## B1 Ir2 (Cmcm)
ML-r²SCAN results
reflectivity for light of wavelength 633 nm: 63.2 %

## Al3 Cu1 Hf3 Ir2 (P-62m)
ML-r²SCAN results
reflectivity for light of wavelength 633 nm: 57.5 %

## Ba6ZrSc27Co4 (R-3m)
ML-r²SCAN results
reflectivity for light of wavelength 633 nm: 53.0 %

## Ni1 P2 Zr2 (P6_3/mmc)
ML-r²SCAN results
reflectivity for light of wavelength 633 nm: 52.2 %

## La3 Mg3 N2 Zn1 (P-62m)
ML-r²SCAN results
reflectivity for light of wavelength 633 nm: 56.4 %

## Al12MnB3 (Pmmm)
ML-r²SCAN results
reflectivity for light of wavelength 633 nm: 66.2 %

## Na1 Sb2 Tb1 (P4/nmm)
ML-r²SCAN results
reflectivity for light of wavelength 633 nm: 39.7 %

## Ba3 Cu4 Ga7 Hf1 Ru6 (Cm)
ML-r²SCAN results
reflectivity for light of wavelength 633 nm: 52.5 %